Surrogate-model predictions for real and hypothetical materials.

Formula, Space group, Case, Method, Remark, Result
CdS(0001) contacted by Sb, -, -, ML-r²SCAN, -, interfacial energy 0.50 J m-2
Ga2NiTi3O, "Fd-3m, #227", "interchange of one Ga atom and one Ni atom, charge: 0", ML-r²SCAN, -, energy required to interchange two atoms on nearby lattice sites 1.16 eV
AlAgS2, "I-42d, #122", Ag-site Sr, ML-r2SCAN with HSE06 band edges, further charges may be stable, transition level ε(+1/0) measured from the VBM 3.12 eV
RbSi3As3, "Pnma, #62", -, ML-r2SCAN+rVV10, -, "average lattice thermal conductivity κ_L at 300 K without isotope scattering (Boltzmann transport equation, r2SCAN) 2.79 W/mK"
"β-Al1.25In0.25Ga0.5O3/β-Al0.25In0.5Ga1.25O3 interface, coherently strained to (−201)-oriented β-Al0.5In0.25Ga1.25O3", -, -, an ML model of a dielectric-dependent hybrid+SOC, this method failed a lab check, valence band offset of β-Al1.25In0.25Ga0.5O3 with respect to β-Al0.25In0.5Ga1.25O3 -0.49 eV
amorphous Si0.36Sr0.33Ge0.17B0.14O1.6, -, -, ML-r2SCAN+rVV10, a learned potential made the glass, elastic modulus 57 GPa
VCsF6, "R-3m, #166", -, ML-r²SCAN, -, effective hole mass 8.3 m_e
VTeO5, Pnma, -, ML-r²SCAN, -, formation energy per atom -1.64 eV atom⁻¹